amorphous 61.1Y₂O₃·15.9La₂O₃·23TiO₂
functional: ML-r²SCAN+rVV10
remark: a learned potential made the glass
formation energy per atom: -3.76 eV/atom

(112̄0)-oriented As₃Bi₉Cu₃Ti₁₄ surface [R3m]
functional: an ML model of the study of adsorption in HSE06 (starting from r²SCAN's structures)
adsorption energy E_ads of H at the HSE06 level: -1.05 eV

(100)-oriented B-type promethium oxide surface
functional: ML-r2SCAN meta-GGA
remark: 4f levels left out
ionization energy: 5.35 eV

Al₆Fe₃Mg₂Ni₄Ru₅ [P6₃mc], neutral Fe vacancy (V_Fe), Fe-rich growth conditions
functional: ML-r2SCAN meta-GGA
formation energy: 0.87 eV